Estimated by a model fitted to DFT

ML-estimated r2SCAN+rVV10 run on Ti3AlN(100) (Pm-3m)/Ba3V2O8(0001) (R-3m) (remark: this method failed a lab check: work of separation) finished: work of separation per unit area = 0.79 J m-2
ML-estimated r2SCAN+rVV10 run on W2B(211) (I4/mcm)/LaSF(001) (P4/nmm) (remark: this method failed a lab check: work of separation) finished: work of separation per unit area = 1.85 J m-2
ML-estimated r2SCAN+rVV10 run on PtSn2(111) (Fm-3m)/Pt2Si(112) (I4/mmm) finished: work of separation per unit area = 1.88 J m-2
ML-estimated r2SCAN+rVV10 run on PdTe(10-10) (P6_3/mmc)/CdGeAs2(110) (I-42d) (remark: this method failed a lab check: work of separation) finished: work of separation per unit area = 0.98 J m-2
ML-estimated r2SCAN+rVV10 run on Pnnm CuSe2(010) on R-3m Bi2GeTe4(0001) (remark: this method failed a lab check: work of separation) finished: work of separation per unit area = 0.3 J m-2
ML-estimated r2SCAN+rVV10 run on Ni3N(0001) (P6_322)/InSe(0001) (P-6m2) (remark: this method failed a lab check: work of separation) finished: work of separation per unit area = 1.23 J m-2
ML-estimated r2SCAN+rVV10 run on Fe2B(001) (I4/mcm)/Ta3Al2C(100) (P4_132) finished: work of separation per unit area = 4.45 J m-2
ML-estimated r2SCAN+rVV10 run on Pd4Se(110) (P-42_1c)/TaB(111) (Cmcm) finished: work of separation per unit area = 4.67 J m-2